Estimated by a model fitted to DFT

Compound	Theory	Remark	Work of separation [J/m²]
P4/mmm FePt(100) on P-3m1 MgI2(0001)	ML-r2SCAN+rVV10	this method failed a lab check: work of separation	0.46
cubic HfRu(110)/orthorhombic AlGaN₂(100) [wurtzite (11-20)]	ML-r2SCAN+rVV10	this method failed a lab check: work of separation	2.81
P63/mmc BaAgSb(0001) on R-3m B(10-11)	ML-r2SCAN+rVV10	-	0.82
interface between Ni(001) and KCl(110)	ML-r2SCAN+rVV10	this method failed a lab check: a work of adhesion's change between two substrates	0.62
CrB-type TaB(111)/hexagonal TaB₂(0001)	ML-r2SCAN+rVV10	-	5.53
β-Co(111)/cubic LaRh₂(111)	ML-r2SCAN+rVV10	-	2.83
hexagonal Tm(10-10)/body-centered cubic Ta(110)	ML-r2SCAN+rVV10	-	3.2
Cmcm NiB(010) on Fm-3m Xe(110)	ML-r2SCAN+rVV10	this method failed a lab check: work of separation	0.2
TiAl(101) on ZrO2(001) (baddeleyite structure)	ML-r2SCAN+rVV10	this method failed a lab check: a work of adhesion's change between two substrates	2.18
cubic La₂O₃(110)/cubic Li₂S(110)	ML-r2SCAN+rVV10	-	1.14
cubic Sr₃SnO(110)/cubic InSb(110)	ML-r2SCAN+rVV10	this method failed a lab check: work of separation	0.97
P63/mmc Ru(10-11) on R-3 Mo3Te4(10-11)	ML-r2SCAN+rVV10	-	2.2
cubic NbC(100)/trigonal TiSe₂(0001)	ML-r2SCAN+rVV10	-	1.02
cubic TiC(100)/tetragonal HfH₂(112)	ML-r2SCAN+rVV10	-	2.53
hexagonal Pd₂Ge(10-10)/trigonal Nd₂O₂S(0001)	ML-r2SCAN+rVV10	this method failed a lab check: work of separation	1.11
cubic CoSi(100)/B1 NdSb(100)	ML-r2SCAN+rVV10	-	2.33
β-DyH₂(111)/rhombohedral RbLuSe₂(0001)	ML-r2SCAN+rVV10	this method failed a lab check: work of separation	0.16
monoclinic Te₂O₅(001)/trigonal SrSb₂O₆(11-20)	ML-r2SCAN+rVV10	-	1.51
Fd-3m LuIr2(100) on Fd-3m Bi2Ir2O7(111)	ML-r2SCAN+rVV10	-	2.95
orthorhombic Ti₉Se₂(010)/cubic YPd₃(110)	ML-r2SCAN+rVV10	-	2.99
I-42d SiO2(001) on Fd-3m ZnAl2S4(100)	ML-r2SCAN+rVV10	-	2.07
orthorhombic CuTe(001)/cubic NaBr(100)	ML-r2SCAN+rVV10	this method failed a lab check: work of separation	0.18
R-3m B13C2(01-12) on Fd-3m NdPt2(110)	ML-r2SCAN+rVV10	-	3.67
C11b TaNi₂(001)/cubic Ir(100)	ML-r2SCAN+rVV10	-	5.42
hexagonal SrPd₅(11-21)/hexagonal Ti₂AlC(0001)	ML-r2SCAN+rVV10	-	4.31
NiAs-type RhTe(10-10)/trigonal Ta₂C(01-11)	ML-r2SCAN+rVV10	-	2.16
Fm-3m Al(110) on Pca21 CoAsS(010)	ML-r2SCAN+rVV10	this method failed a lab check: work of separation	1.56
P-Ti₃AlC(110)/cubic CdSe(110)	ML-r2SCAN+rVV10	this method failed a lab check: work of separation	2.65
cubic LaCd(110)/inverse perovskite Ti₃InN(100)	ML-r2SCAN+rVV10	-	2.14
P6/mmm TaB2(0001) on Fm-3m TaC(100)	ML-r2SCAN+rVV10	-	4.08
I4mm BaSrTi2O6(100) [perovskite (110)] on I-42d ZnGeP2(110)	ML-r2SCAN+rVV10	-	1.02
Im-3m Ta(110) on Fd-3m ScNi2(100)	ML-r2SCAN+rVV10	-	4.27